Output of a DFT surrogate for real and hypothetical materials.

ML-r²SCAN run on SiO2 with an In3Au metal gate (remark: a learned potential made the glass; this method failed a lab check) finished: EWF = 3.99 eV
ML-r²SCAN run on Li7Fe2SnB2O12 (space group P-1), (001) surface finished: H adsorption energy (r2SCAN) = -1.81 eV
ML-r²SCAN run on Mg3Cr6Ir2Pt intermetallic (space group P6_3mc) (remark: without LO-TO splitting) finished: highest phonon wavenumber at q = 0 (without LO–TO splitting) = 331 cm⁻¹
ML-r²SCAN run on barium cobalt platinum oxide Ba3CoPtO6 (space group R-3c) finished: total (electronic + ionic) dielectric constant = 15.0
ML-r²SCAN run on Sr6Zn3MoW2O18 (space group P-1) finished: optical dielectric constant = 4.64
ML-r²SCAN with HSE06 band edges run on aluminum vanadium telluride Al2VTe4 (space group Cmmm), Sc on the Al site, in the growth that favours it most (remark: further charges may be stable) finished: E_form (EF at midgap) = 0.21 eV
ML-r²SCAN run on La3OZn4 (space group R-3m) finished: formation energy from the elements = -0.93 eV atom⁻¹
ML-r²SCAN run on platinum gallium chromium oxide PtGaCrO6 (space group P4_2nm), (110) surface finished: surface energy σ = 1.07 J/m^2
ML-r²SCAN+rVV10 run on amorphous Al51Cr49 oxynitride with 79% N (remark: a learned potential made the glass) finished: gravimetric density = 4.04 g cm⁻³
ML-r²SCAN run on CaScHfZn2 intermetallic (space group I-4m2) finished: formation energy from the elements = -0.15 eV atom⁻¹
ML-r²SCAN run on lithium barium aluminum arsenide LiBaAlAs2 (space group C2/m) finished: direction-averaged phonon thermal conductivity of the isotopically pure crystal at 300 K from the Boltzmann transport equation with r2SCAN = 3.07 W/m·K
ML-r²SCAN run on TiRh (space group P4/mmm), Rh and Ti on each other's sites, charge: 0 finished: total energy change on exchanging the positions of two nearby atoms = 1.31 eV
ML-r²SCAN+rVV10 run on (ZnO)0.756(P2O5)0.089(SnO2)0.133(Ga2O3)0.022 glass (remark: a learned potential made the glass) finished: gravimetric density = 5.15 g cm⁻³
ML-r²SCAN run on amorphous Co62Nb24Si14 (remark: a learned potential made the glass) finished: gravimetric density = 8.33 g cm⁻³
ML-r²SCAN run on HfO2 with a largely disordered Al3Hf metal gate, with 2 interfacial O atoms per nm² (remark: a learned potential made the glass) finished: unrelaxed work of separation = 2.82 J/m^2
ML-r²SCAN run on Si0.75Al0.25O0.957N0.612 glass (remark: a learned potential made the glass) finished: energy of formation = -2.14 eV atom⁻¹
ML-r²SCAN+rVV10 run on monolayer Bi2Se3 on NiSi2(110) finished: unrelaxed work of separation W_sep = 0.42 J/m^2
ML-r²SCAN+rVV10 with HSE06 band edges run on monolayer h-BN on Nb(110) (remark: this method failed a lab check) finished: Schottky barrier height for electrons = 1.95 eV
ML-HSE06 + spin-orbit coupling run on InxGa1−xAs (x = 0.8125)/In0.25Ga0.75As0.4375Sb0.5625, strained to InP (001) (remark: this method failed a lab check) finished: Ec(In0.25Ga0.75As0.4375Sb0.5625) - Ec(In0.8125Ga0.1875As) = 0.53 eV
ML-r²SCAN run on zirconium manganese boride ZrMn4B2 (space group Cm) finished: orientation-averaged linear expansion coefficient α(300 K) = 9.9 ×10⁻⁶ K⁻¹
ML-r²SCAN+rVV10 run on AgHg2BiS4 (space group I-42m) (remark: without LO-TO splitting) finished: highest phonon wavenumber at q = 0 (without LO–TO splitting) = 290 cm⁻¹
ML-r²SCAN+rVV10 run on Tl(10-10)/1L SnS junction finished: unrelaxed work of separation W_sep = 0.45 J/m^2
ML-r²SCAN+rVV10 run on Ag2BiSbSe4 (space group I-4m2), neutral vacancy on the Bi sublattice, Bi-rich finished: E_form = 0.79 eV
ML-r²SCAN run on Gd2CoSn4 (space group Pnma), (001) surface finished: NH3 adsorption energy (r2SCAN) = -0.92 eV